ML-r2SCAN+rVV10 predicts that a-Si17.5Y15B2.6Al1.5O63.5 (remark: a learned potential made the glass) has a ρ of 3.66 g/cm^3. ML-r2SCAN+rVV10 predicts that a-Sr37.5Ga10O52.5 (remark: a learned potential made the glass) has a ρ of 4.61 g/cm^3. ML-r2SCAN+rVV10 predicts that a-Si13Zr9.6Ba8.2Al6.3O62.9 (remark: a learned potential made the glass) has a ρ of 4.01 g/cm^3. ML-r2SCAN+rVV10 gives amorphous Zn55La45 oxynitride with 45% N (remark: a learned potential made the glass) a ρ of 5.96 g/cm^3. ML-r2SCAN+rVV10 predicts that a-GeTeSe (atomic ratio Ge:Te:Se = 22:34:44) (remark: a learned potential made the glass) has a ρ of 4.75 g/cm^3. ML-r2SCAN+rVV10 gives a-BiSeS (atomic ratio Bi:Se:S = 22:56:22) (remark: a learned potential made the glass) a ρ of 4.83 g/cm^3. ML-r2SCAN+rVV10 predicts that a-Al26.8Sr17.9O49.8N5.5 (remark: a learned potential made the glass) has a ρ of 3.68 g/cm^3. ML-r2SCAN+rVV10 predicts that a-GaGe4 (remark: a learned potential made the glass) has a ρ of 5.39 g/cm^3.